Calculated results with some random noise added

Q: What does approximate HSE06 give for one F atom in place of a host O atom next to Ti substituting for Zr in monoclinic ZrO2?
A: The E_B (neutral) is 2.01 eV.

Q: What does approximate r2SCAN give for Ag atom at an interstitial site [0] in BN [P63/mmc] (hexagonal, unpaired electrons: 1)?
A: The rate-limiting migration barrier (within the (0 0 1) plane) is 0.42 eV.

Q: What does approximate HSE06 give for chlorine in place of one oxygen atom in α-Al2O3 [R-3c] (remark: the host may rearrange around Cl_O(-1))?
A: The energy of the +1/-1 transition above the valence band top is 7.85 eV.

Task: estimate the approximate HSE06 result for the +4 state of mobile interstitial Ge in ZnO (wurtzite) (remark: In r2SCAN a form with the displaced host atom further from the guest, or the host further rearranged, lies up to 0.5 eV below the lowest compact form).
Answer: long-range migration barrier (within the (0 0 1) plane) 1.43 eV